Estimates from a network trained on simulations for real and hypothetical materials:

compound & symmetry & case & functional & lattice component of thermal diffusivity [mm²/s] \\
\hline
SnRb$_{2}$SeO$_{6}$ & R3, rhombohedral & at 300 kelvin & ML-DFT-r2SCAN & 1.77 \\
Cu$_{3}$LaS$_{3}$ & R-3, rhombohedral & at 300 kelvin & ML-DFT-r2SCAN & 0.66 \\
Al$_{3}$GdPb$_{2}$O$_{8}$ & Pn-3m, cubic & at 300 kelvin & ML-DFT-r2SCAN & 0.67 \\
GaAgTeSe & Cc, monoclinic & at 300 kelvin & ML-r2SCAN+rVV10 & 0.60 \\
WPbLi$_{4}$O$_{6}$ & Fddd, orthorhombic & at 300 kelvin & ML-DFT-r2SCAN & 0.55 \\
Al$_{7}$LuTe$_{16}$O$_{44}$ & P-43m, cubic & at 300 kelvin & ML-DFT-r2SCAN & 1.08 \\
Pb$_{3}$TlClO$_{3}$ & C2/c, monoclinic & at 300 kelvin & ML-r2SCAN+U & 0.58 \\
TaAgRb$_{2}$S$_{4}$ & Fddd, orthorhombic & at 300 kelvin & ML-r2SCAN+rVV10 & 0.351 \\
MnMoO$_{4}$ (manganese molybdate) & P2/c, monoclinic & at 300 kelvin & ML-r2SCAN+U & 1.80 \\
GaPtP$_{3}$ & C2/m, monoclinic & at 300 kelvin & ML-DFT-r2SCAN & 10.0 \\
Li2TiCl6 & Fm-3m & at 300 K & ML-r2SCAN+rVV10 & 0.68 \\
Ga$_{4}$ZnSb$_{4}$Se & R3m, rhombohedral & at 300 kelvin & ML-DFT-r2SCAN & 9.3 \\
SrCaHgSb2 & C2221 & at 300 K & ML-r2SCAN+rVV10 & 0.57 \\
Pb$_{7}$Mg$_{2}$O$_{16}$ & R-3, rhombohedral & at 300 kelvin & ML-DFT-r2SCAN & 1.69 \\
Er3BiGeS7 & P63 & at 300 K & ML-DFT-r2SCAN & 0.53 \\
NiSn$_{4}$Ta$_{6}$O$_{24}$ & R-3, rhombohedral & at 300 kelvin & ML-r2SCAN+U & 2.17 \\